Estimates, from a fitted model

Each compound, then its ML-estimated elastic modulus [GPa]
Sr2La2ZnPtO8: 146
P6/mmm Hf0.8Nb0.2B2: 545
HgCS3: 24.3
Mn0.1V0.9N0.964: 367
Cu2SnO4: 147
Sm3Sb5S12: 52
Ti2V8NO9: 243
Ba5Tm2HfFe2S13: 74
SrCuGe: 75
Fm-3m Zr0.99La0.01C0.96: 395
Sm0.03V0.97C: 430
Ta0.01V0.99C: 458
Zr0.84Nb0.16B2: 510
La5Ti2: 42.6
Mo3O2: 261
BeCu2: 132
P6/mmm TbCu4Ir: 145
Ti7Nb3B7O3: 414
Si2C5Ni6: 209
Nb2V3Se2S2: 166
Zr4GaSb3: 159
Ni16Sn7Au6: 134
Fe0.8Mn0.2N0.91: 164
terbium trialuminide (TbAl3): 122